| formula | space group | theory | elastic constant (C13) [GPa] |
|---|---|---|---|
| Hf22NbSi8C14 | Pmna, #53 | ML-r2SCAN | 109 |
| Pr2Si7 | Cmmm, #65 | ML-r2SCAN | 58 |
| Ca2In2O5 | Ima2, #46 | ML-r2SCAN | 87 |
| TiNbNi9Al | P4mm | ML-r2SCAN | 170 |
| CoSnBi | Cmme | ML-r2SCAN | 46 |
| La2RuPt3Ga4 | P-4m2, #115 | ML-r2SCAN | 109 |
| Nb4Sb5 | I4/m, #87 | ML-r2SCAN | 62 |
| Os4Sn13 | C2/m, #12 | ML-r2SCAN | 64 |